Machine-learning estimates, not calculations

With ML-estimated hybrid DFT (HSE06), we obtain for diffusion of Ge-site Mn via Ge vacancies in diamond-cubic germanium (+2 charge state) a migration barrier of 1.08 eV.

Calculations on diffusion of Cd-site W via Cd vacancies in zinc-blende cadmium(II) telluride (-1 charge state) with surrogate DFT (r2SCAN) yield a migration barrier of 1.64 eV.